Predictions of a model fitted to DFT

a-Hf0.8Si0.2O1.479N0.347 | ML-r2SCAN with HSE06's shift (remark: a learned potential made the glass; this method failed a lab check) | predicted Tauc gap energy ET 4.2 eV
Sb (R-3m), dilute La solute | ML-r2SCAN+rVV10 | E_sol relative to the pure solute element -1.3 eV